Estimates, from a fitted model

Columns: ML-estimated band gap [eV]; ML-estimated thermal conductivity [W m⁻¹ K⁻¹]; ML-estimated formation enthalpy [eV/atom]
Te0.9Se0.1, 0.47, 1.25, -0.03
B6P0.6As0.4, 3.3, 48.8, -0.31
Cs6Sr3Ta6In2O24, 4.2, 1.17, -2.85
RbInTe2, 1.9, 0.94, -0.81
AlSb0.18As0.82, 1.8, 20.8, -0.52
cubic Cs2AgSb0.99Bi0.01Cl6 (space group No. 225), 2.7, 0.422, -1.49
Si0.79Sn0.21, 0.79, 29.1, 0.02
NaTiAsO5, 3.3, 3.07, -2.34
KGeBiSe4, 1.4, 0.58, -0.60
Mg0.3Mn0.7SiN2, 3.7, 8.4, -1.14
Zn0.7Mn0.3Ga2Se4, 2.4, 2.30, -0.81
NiBi2O4, 2.5, 2.00, -1.27
Al0.55Sn0.45O2, 4.8, 13.6, -2.56
YKSe4, 1.8, 1.32, -1.34
Li1.98Ag0.02In2GeSe6, 2.3, 1.68, -0.80
RbZnAsO3, 4.1, 1.34, -1.73
In4Ge0.1Sn0.9S7, 2.0, 0.99, -0.66
In0.85Ga0.15NO0.05, 1.3, 21.5, -0.22
BiLuO3, 2.9, 1.67, -2.52
Ag3TmBr6, 3.0, 0.296, -1.17
TiOS, 1.2, 4.63, -2.31
TlYbTe2, 0.8, 0.85, -1.06
Ca6ZnAgP5, 1.7, 2.02, -1.16
Ni2NF, 2.4, 17.9, -0.75